Machine-learning estimates (not simulated directly):

compound & symmetry & method & ε′(633 nm) \\
\hline
Ga$_3$Ir$_2$Mg$_8$Rh$_3$ & Pmmm, no. 47 & ML-DFT (r2SCAN) & -5 \\
Ag$_2$In$_3$Y & Immm, no. 71 & ML-DFT (r2SCAN) & -14 \\
AuMg$_2$Zn & P4/mmm, no. 123 & ML-DFT (r2SCAN) & -31 \\
Al$_5$La$_{12}$Si$_6$ & Pmm2, no. 25 & ML-DFT (r2SCAN) & 3 \\
In$_2$Pt$_3$Sn$_2$ & R$\bar{3}$m, no. 166 & ML-DFT (r2SCAN) & -3 \\
In$_3$Rb & P4/mmm, no. 123 & ML-DFT (r2SCAN) & 0 \\
CuSbSe$_3$ & Cmcm, no. 63 & ML-r2SCAN+rVV10 & 6 \\
HfNb$_4$Ta$_5$ & I4/mcm, no. 140 & ML-DFT (r2SCAN) & -6 \\
Ag$_2$NbPt & Pmmn, no. 59 & ML-DFT (r2SCAN) & 2 \\
LuVSi & Cmcm & ML-DFT (r2SCAN) & 5 \\
La2RhAu5 & Pbam & ML-DFT (r2SCAN) & 0 \\
Ga$_4$MgZn$_8$ & C2/m, no. 12 & ML-DFT (r2SCAN) & -36 \\
Hf2Sc6In5Pd6Rh5 & Immm & ML-DFT (r2SCAN) & 0 \\
Ga$_2$PtSr & Cmcm, no. 63 & ML-DFT (r2SCAN) & -7 \\
AgCaMgNi & F$\bar{4}$3m, no. 216 & ML-DFT (r2SCAN) & -12 \\
Cr$_2$IrMo & Pmma, no. 51 & ML-DFT (r2SCAN) & 2 \\